Estimated by a model fitted to DFT

Task: estimate the ML-estimated HSE06 result for Ti on the Al site next to interstitial C in rhombohedral LaAlO3.
Answer: stabilization energy of the pair in Ti_Al(0) + C_i(-1) → Ti_Al–C_i(-1) 1 eV

Task: estimate the estimated HSE06 result for an interstitial N atom next to the P-on-Zn substitution in wurtzite ZnO.
Answer: association energy for P_Zn(+1) + N_i(-1) → P_Zn–N_i(0) 1.83 eV

Task: estimate the surrogate HSE06 result for the Ge_C-Nb_C pair in diamond (C).
Answer: complex binding energy for total charge -1 -0.52 eV

Q: What does ML-HSE06 give for a complex of a Ge_Si substitution and Sb in place of one C atom in 4H-SiC (space group P63mc)?
A: The binding energy for all-neutral constituents is -0.14 eV.

Task: estimate the ML-predicted HSE06 result for the Mg_Al-Na_i pair in theta-Al2O3.
Answer: binding energy for all-neutral constituents 6.73 eV

Task: estimate the ML-estimated HSE06 result for substitutional chlorine on the oxygen sublattice next to a H_i interstitial in rutile TiO2.
Answer: binding energy for Cl_O(+3) + H_i(+1) → Cl_O–H_i(+4) 0.02 eV

Task: estimate the ML-predicted HSE06 result for an extra H atom between lattice sites and a single Mg atom replacing Mo on neighbouring sites in 2H-MoS2.
Answer: binding energy with pair and constituents neutral 1.78 eV

Q: What does ML-estimated HSE06 give for a Cd_Si substitution paired with S on the N site in β-Si3N4?
A: The binding energy (positive if they attract) (Fermi level at the conduction band's bottom) is -0.59 eV.

Task: estimate the ML-estimated HSE06 result for P on O's site next to Si on Hf's site in Hf0.5Zr0.5O2 in hafnia's polar orthorhombic form, with Hf and Zr in alternate (001) planes.
Answer: defect-pair binding energy for P_O(+1) + Si_Hf(0) → P_O–Si_Hf(+1) 1.99 eV

Q: What does estimated HSE06 give for Ag on Ga's site next to Ti on In's site in InGaZnO4 (space group P2/m) (an ordered alloy)?
A: The energy gain upon Ag_Ga(+1) + Ti_In(+1) → Ag_Ga–Ti_In(+2) is -0.06 eV.

Q: What does ML-estimated HSE06 give for Zr on Ga's site next to interstitial Li in wurtzite GaN?
A: The energy released by the reaction Zr_Ga(+1) + Li_i(+1) → Zr_Ga–Li_i(+2) is -0.37 eV.

Task: estimate the ML-HSE06 result for an extra, interstitial Li atom beside Te at an O site in α-quartz SiO2.
Answer: stabilization energy of the pair in Te_O(0) + Li_i(-1) → Te_O–Li_i(-1) 1.71 eV

Q: What does ML-predicted HSE06 give for a Ti_Zn substitution paired with Zr at a Zn site in zinc-blende ZnSe?
A: The binding energy (positive if they attract) (Ti_Zn(+1) + Zr_Zn(+2) → Ti_Zn–Zr_Zn(+3)) is -0.54 eV.

Task: estimate the ML-predicted HSE06 result for the Na_Ca-Zr_Ca pair in CaF2 (space group Fm-3m).
Answer: pair binding energy (Na_Ca(0) + Zr_Ca(+2) → Na_Ca–Zr_Ca(+2)) 0.34 eV

Task: estimate the ML-estimated HSE06 result for the nearest-neighbour pair of Re occupying one In site and the C_In substitutional defect in bixbyite In2O3.
Answer: binding energy (attraction positive) for C_In(+1) + Re_In(+2) → C_In–Re_In(+3) 0.53 eV

Task: estimate the estimated HSE06 result for Zn on Y's site next to Zn on Y's site in bixbyite Y2O3.
Answer: binding energy (positive if they attract) (Zn_Y(-1) + Zn_Y(-1) → Zn_Y–Zn_Y(-2)) 0.08 eV